According to ML-r2SCAN+U, a neutral missing Mn atom (VMn) in WMnZn2O6 (space group P2_1/c) (Mn-rich) has an E_form of 3.9 eV.
At the ML-r2SCAN+rVV10 level, a neutral Ga vacancy in Sr2Ga2Ag (space group P4/mbm) (Ga-rich) shows an E_form of 1.1 eV.
According to ML-r2SCAN meta-GGA, a neutral missing Hf atom (VHf) in In16Hf8N21O3 (space group Fm-3m) (Hf-rich) has an E_form of 4.6 eV.
According to ML-r2SCAN meta-GGA, a neutral S vacancy in Be2ZnGeTe2S2 (space group C2) (S-rich) has an E_form of 3.9 eV.